Q: What does ML-r2SCAN+D3 give for amorphous Sb24Si7Ge15Te54 (remark: a learned potential made the glass)?
A: The predicted gap without tail states is 1.03 eV.

Q: What does ML-HSE06 give for amorphous S0.85Ga0.06Sb0.05Se0.04 (remark: a learned potential made the glass)?
A: The predicted gap without tail states is 2.49 eV.

Q: What does ML-HSE06 give for amorphous Al63Si37 oxide (remark: a learned potential made the glass)?
A: The predicted band gap including tail states is 5.58 eV.

Task: estimate the ML-HSE06 result for amorphous Se0.66Ge0.15Sb0.1S0.09 (remark: a learned potential made the glass).
Answer: predicted gap without tail states 2.21 eV

Task: estimate the ML-r2SCAN+D3 result for amorphous Sb26Se74 (remark: a learned potential made the glass).
Answer: predicted gap without tail states 0.97 eV

Q: What does ML-r2SCAN give for amorphous Si49La48Ti3 oxynitride with 23% N (remark: a learned potential made the glass)?
A: The predicted band gap including tail states is 3.10 eV.

Q: What does ML-HSE06 give for amorphous Ga0.57Te0.21Ge0.12Si0.1 (remark: a learned potential made the glass)?
A: The predicted gap without tail states is 1.67 eV.

Q: What does ML-r2SCAN+D3 give for amorphous Sb25S75 (remark: a learned potential made the glass)?
A: The predicted gap without tail states is 1.42 eV.

Task: estimate the ML-HSE06 result for amorphous As0.44S0.44Au0.12 (remark: a learned potential made the glass).
Answer: predicted gap without tail states 2.08 eV

Q: What does ML-r2SCAN+D3 give for amorphous Se0.68Sb0.21Ge0.11 (remark: a learned potential made the glass)?
A: The predicted gap without tail states is 1.47 eV.

Q: What does ML-HSE06 give for amorphous Al0.57Si0.31La0.12O1.66 (remark: a learned potential made the glass)?
A: The predicted band gap including tail states is 5.53 eV.

Q: What does ML-HSE06 give for amorphous Te0.42Sb0.33Si0.16Se0.09 (remark: a learned potential made the glass)?
A: The predicted gap without tail states is 1.50 eV.

Task: estimate the ML-HSE06 result for amorphous silicon yttrium oxynitride (Si0.62Y0.38O1.122N0.458) (remark: a learned potential made the glass).
Answer: predicted band gap including tail states 4.55 eV

Task: estimate the ML-r2SCAN+D3 result for amorphous Si25As16Se59 (remark: a learned potential made the glass).
Answer: predicted gap without tail states 2.15 eV

Q: What does ML-HSE06 give for amorphous Se0.63Ge0.13Sb0.12S0.12 (remark: a learned potential made the glass)?
A: The predicted gap without tail states is 2.11 eV.

Task: estimate the ML-HSE06 result for a-Ge$_{0.41}$Si$_{0.32}$Ta$_{0.27}$O$_{x}$ (remark: a learned potential made the glass).
Answer: predicted band gap including tail states 5.13 eV